# Approximate values from a learned model (not simulated directly)

When NH4NiF3 (space group Pna21) is calculated with ML-DFT (r2SCAN), the bulk modulus is 63 GPa.
We ran ML-DFT (r2SCAN) on W2MgAl5 (space group P4/mmm) and found that its bulk modulus is 146 GPa.
When C2H2N10Na2 (space group P21/c) is calculated with ML-r2SCAN+rVV10, the bulk modulus is 31 GPa.
We ran ML-DFT (r2SCAN) on Ba6Ti3PbO14 (space group Pmm2) and found that its bulk modulus is 107 GPa.